Neural-network predictions for known or invented materials.

When Zr2RhB5 (space group R-3m) is calculated with ML-r2SCAN, the ħω_p is 3.30 eV.

We ran ML-r²SCAN+rVV10 on cubic SnTe(110) on cubic BaSe(100), lattice match 2 (remark: this method failed a lab check) and found that its interface separation energy is 0.45 J m-2.

We ran ML-HSE06 on Al_{Ca} in orthorhombic Ca2Cu2Te3 (space group Pnma) (remark: further charges may be stable) and found that its acceptor ionization energy (0/-1) is 0.94 eV.

We ran ML-HSE06+SOC on the interface of MgS with AlAs1−xSbx (x = 0.6875), (001) orientation, at the in-plane lattice constant of AlSb (remark: this method failed a lab check) and found that its valence band discontinuity ΔE_v (positive if higher in MgS) is -2.16 eV.

When rhombohedral AsLaOZn (space group R-3m) is calculated with ML-r²SCAN+rVV10, the conduction-band effective mass is 0.53 m_0.

We ran ML-r2SCAN on the (10-14) rhombohedral C12Mo2N11Zr21 surface (space group R3m) and found that its γ_surf is 1.93 J m-2.

We ran ML-r²SCAN+rVV10 with HSE06 band edges on zinc-blende BN(110) with a cubic RuAl(111) overlayer (remark: this method failed a lab check) and found that its n-type barrier height is 3.19 eV.

We ran ML-HSE06 on a-Si0.63Mg0.37O1.268N0.241 (remark: a learned potential made the glass) and found that its estimated band gap including tail states is 4.57 eV.

We ran ML-HSE06 on rhombohedral Ca5Ni3O8 (space group R-3m) and found that its ε_∞ is 3.95.

We ran ML-r2SCAN on amorphous Zr43Ni22P20La15 (remark: a learned potential made the glass) and found that its mass density ρ_m is 6.51 g/cm³.

We ran ML-r²SCAN+D4 on K3CuS2 (space group I4132) and found that its estimated electronic band gap is 2.30 eV.

When amorphous SiO2/HfO2 with an oxide layer of Th is calculated with ML-r2SCAN (remark: a learned potential made the glass; this method failed a lab check; the HfO2 is largely crystalline), the threshold voltage shift is -0.413 V.

We ran ML-r²SCAN and HSE06 on tetragonal AgF8LaMg2 (space group I4/mmm) and found that its ε_∞ is 2.18.

When the interface of KTaO3 with NaSbO3, (001) orientation, at the in-plane lattice constant of LaScO3 is calculated with an ML model of a dielectric-dependent hybrid+SOC (remark: this method failed a lab check), the valence band discontinuity ΔE_v (positive if higher in KTaO3) is 0.35 eV.

When orthorhombic B6P (boron subphosphide) (space group Pmna) is calculated with ML-r2SCAN, the ε_∞ is 7.36.

We ran ML-r2SCAN on the Zr impurity in Ag at T = 500 K and found that its grain boundary segregation free energy is -0.16 eV.